Approximate values: calculated results with some random noise added.

Approximate DFT-HSE06 predicts the shift of the band offsets (In0.5Al0.5P less In0.5Ga0.5P) for In0.5Al0.5P on (001) In0.5Ga0.5P with Sb substitution for P at the interface (1.55×10¹⁴ cm⁻²) to be 0.0 eV.
We consider Sb substituting for As or P at the In0.5Ga0.5As/InP(001) interface (1.43×10¹⁴ cm⁻²), for which the approximate DFT-r2SCAN shift of the band offsets (In0.5Ga0.5As less InP) is 0.0 eV.
The approximate DFT-r2SCAN shift of the band offsets (Si less Si0.75Ge0.25) for interstitial O at the Si/Si0.75Ge0.25(001) interface (0.83×10¹⁴ cm⁻²) (remark: the alloy is an ordered stand-in; a nearly equal site gives another shift) is -0.02 eV.
If you need the shift of the band offsets (In0.5Al0.5As less InP) for Sb substituting for As or P at the In0.5Al0.5As/InP(001) interface (1.43×10¹⁴ cm⁻²), approximate DFT-HSE06 gives -0.01 eV.
[approximate DFT-HSE06] The shift of the band offsets (In0.5Al0.5P less In0.5Ga0.5P) for Sc substituting for Al, Ga or In at the In0.5Al0.5P/In0.5Ga0.5P(001) interface (1.55×10¹⁴ cm⁻²) is 0.0 eV.
With approximate DFT-HSE06, the shift of the band offsets (Al0.25Ga0.75N less GaN) for H as an interstitial at the interface of Al0.25Ga0.75N on GaN(0001) (2.85×10¹⁴ per cm²) is -0.1 eV.
The approximate DFT-r2SCAN prediction for the shift of the band offsets (AlAs less GaAs) of Fe substituting for Al or Ga at the AlAs/GaAs(001) interface (1.56×10¹⁴ cm⁻²) is 0.05 eV.
Going by approximate DFT-HSE06, the shift of the band offsets (In0.5Ga0.5As less InP) for Al substituting for Ga or In at the In0.5Ga0.5As/InP(001) interface (1.43×10¹⁴ cm⁻²) should be 0.0 eV.
We report the approximate DFT-r2SCAN shift of the band offsets (Ge less Si) for the Ge/Si(111) heterostructure with an interfacial Ge or Si atom replaced by Sn (1.95×10¹⁴ cm⁻²) as -0.03 eV.
When In0.5Al0.5As on (001) In0.5Ga0.5As with P substitution for As at the interface (1.44×10¹⁴ cm⁻²) is treated with approximate DFT-r2SCAN, the shift of the band offsets (In0.5Al0.5As less In0.5Ga0.5As) is 0.00 eV.
For reference, the approximate DFT-r2SCAN shift of the band offsets (Ge less Si) for the Ge/Si(001) heterostructure with an interfacial Ge or Si atom replaced by Sn (1.69×10¹⁴ cm⁻²) is about 0.0 eV.
Checked the approximate DFT-HSE06 shift of the band offsets (In0.5Al0.5P less In0.5Ga0.5P) for In0.5Al0.5P on (001) In0.5Ga0.5P with Sb substitution for P at the interface (1.55×10¹⁴ cm⁻²) and got 0.0 eV.
Approximate DFT-HSE06 shift of the band offsets (GaP less Si) for the GaP/Si(001) interface containing O interstitials (1.69×10¹⁴ cm⁻²): 0.07 eV.
Density functional theory with approximate DFT-r2SCAN puts the shift of the band offsets (AlAs less GaAs) for Sb in place of As at the interface of AlAs on GaAs(001) (0.78×10¹⁴ per cm²) at 0.02 eV.
